# Values estimated by a neural network for possibly hypothetical materials (not first-principles results)

Compound, Space group, Case, Functional, Remark, Result
arsenic in tungsten at 600 K, -, -, ML-r2SCAN, -, segregation free energy at grain boundaries (ΔF_seg) -1.87 eV
Al₂Os₁₂RhAu, R-3, -, ML-r2SCAN, -, ΔH_f 0.05 eV per atom
Y3Ag2, P4/mmm, (113) surface, ML-r2SCAN, -, workfunction 3.23 eV
C12H10Cl2MgP2O4, P-1, -, ML-r²SCAN+rVV10, -, hole mass 9.2 m_e
Ac₂SeSF₂(0001) surface, P-3m1, -, ML-r2SCAN, -, ionization potential (IP) 5.19 eV
Mn2ZnAl6Sb6Te3, R3, -, ML-r²SCAN+rVV10, -, hole mass 0.89 m_e
ScNiSn₅, P4/mmm, -, ML-r2SCAN, -, ΔH_f -0.15 eV per atom
amorphous Ni₀.₇₉B₀.₀₅P₀.₁₆, -, -, ML-r2SCAN, a learned potential made the glass; the modulus is about 15% above a fully relaxed glass's, elastic modulus 119 GPa